Machine-learning estimates, not calculations

At the surrogate r2SCAN level, Mn migration by the interstitial mechanism in ZrO2 (P42/nmc) (tetragonal, charge 0) shows a migration barrier of 1.74 eV.